NH4CH2NO2 (Cc) was studied in ML-HSE06, where its estimated smallest valence-to-conduction band separation at the same k-point equals 6.85 eV.